Learned estimates of DFT results for known or invented materials

ML-r2SCAN run on TbLuMnVPt2 in P1 finished: lowest plasma frequency ω_p = 1.69 eV
ML-r2SCAN run on ZnNiGe in Cm, (010) surface finished: scalar surface stress ½ Tr f (positive if tensile) = 1.94 N/m
ML-r2SCAN+rVV10 run on C4H8I2CoO2 in C2/c finished: lattice vibrational free energy at 200 K = 184.9 meV atom⁻¹
ML-r2SCAN run on Ge6WSe4 in Cmcm finished: position of the lowest plasmon resonance = 18.5 eV
ML-r2SCAN run on Rh4GeCu5 in Pmna finished: 650 nm reflectance = 62.4 %
ML-r2SCAN+rVV10 run on BaCaMgSbN in Cmc2_1, (0 1 0) surface finished: filled surface-state position with respect to the VB maximum = 0.163 eV
ML-r2SCAN run on GePd14In in P4/mmm finished: DOS(E_F) = 0.98 per eV per atom
ML-r2SCAN run on NdNiSi3 in I4mm finished: ρλ product along the best axis = 15.4 ×10⁻¹⁶ Ω m²
ML-r2SCAN+rVV10 run on Co4NiSn3GeAs5 in Pmn2_1 finished: 650 nm reflectance = 52.7 %
ML-r2SCAN run on LaYAl2O6 in Fm-3m finished: magnetization M = 0.000 μB per atom
ML-r2SCAN+rVV10 run on Au2GeSe2S in Cmc2_1 finished: A_U = 2.30
ML-r2SCAN+rVV10 run on Pm-3m Ti3AlN(111) on R3m BaTiO3(11-20) finished: shortest distance across the interface = 1.90 angstrom